Neural-network predictions

## glassy Ca0.73Sr0.27O0.597N0.268
ML-r²SCAN with HSE06's shift results
remark: a learned potential made the glass; this method failed a lab check
predicted Tauc gap: 2.5 eV

## YGa2/ZnSe(110) Schottky junction
ML-r²SCAN with HSE06 band edges results
remark: this method failed a lab check
electron barrier: 0.6 eV

## glassy Ga8Ge55B37
ML-r2SCAN results
remark: a learned potential made the glass; the modulus is about 15% above a fully relaxed glass's
Young's modulus: 107 GPa

## Zr14Cu8AsF4 (space group P1)
ML-r2SCAN results
predicted band gap: 0.0 eV

## Cu2NiSr3 (space group P-3m1)
ML-r2SCAN results
plasma frequency: 3.4 eV

## Pd(001)/rutile-structured ZnF2(110) interface
ML-r²SCAN+rVV10 with HSE06 band edges results
electron barrier: 1.8 eV

## Pd3RhTi8 (space group P4/mmm)
ML-r2SCAN results
bulk modulus: 158 GPa

## Br4F3Mg3S (space group Cm)
ML-r²SCAN+U+rVV10 results
electron effective mass: 3 electron masses

## Ga2MgP4Si (101) (space group I-4)
ML-r2SCAN results
ionization energy: 5.3 eV

## GeIrNi2 (110) (space group Fm-3m)
ML-r2SCAN results
work function: 4.9 eV

## cubic double perovskite MgMoO6Sr2
ML-r²SCAN and HSE06 results
static dielectric constant: 26

## Pb(100)/arsenene monolayer contact
ML-r²SCAN+rVV10 with HSE06 band edges results
remark: this method failed a lab check
electron barrier: 0.6 eV